Machine-learning estimates, not calculations

zinc-blende GaAs (F-43m), As on Ga's site next to Y on Ga's site / surrogate DFT-HSE06 / pair binding energy ((As_Ga–Y_Ga)^{+1} formed from As_Ga^{+1} + Y_Ga^{0}, positive = bound) 0.1 eV
quartz (silicon dioxide) (#154), complex formed by B on the Si site and Cu on the Si site / ML-estimated DFT-HSE06 / pair binding energy ((B_Si–Cu_Si)^{-4} formed from B_Si^{-1} + Cu_Si^{-3}, positive = bound) -1.94 eV
zinc blende cadmium telluride, complex formed by Nb on the Cd site and a native Te interstitial / ML-predicted DFT-HSE06 / pair binding energy ((Nb_Cd–Te_i)^{+1} formed from Nb_Cd^{+1} + Te_i^{0}, positive = bound) 0.59 eV
hexagonal La2O3 (P-3m1), N on O's site next to interstitial Na / ML-estimated DFT-HSE06 / pair binding energy ((N_O–Na_i)^{+3} formed from N_O^{+2} + Na_i^{+1}, positive = bound) -0.2 eV
wurtzite zinc(II) oxide (#186), Cr_i diffusion, charge state +2 / ML-estimated DFT-HSE06 / migration barrier 1.03 eV
zinc blende indium(III) phosphide, complex formed by C on the In site and Ti on the In site / estimated DFT-HSE06 / pair binding energy (n-type limit, EF = Ec, positive = bound) 0.32 eV
C (Fd-3m), Si on C's site next to interstitial Cu / ML-estimated DFT-HSE06 (remark: shallow levels aren't counted) / (0/+1) level relative to the valence band maximum 3.35 eV
bixbyite In2O3 (Ia-3), S on O's site next to a vacancy of In / ML-predicted DFT-HSE06 / pair binding energy (n-type limit, EF = Ec, positive = bound) 2.1 eV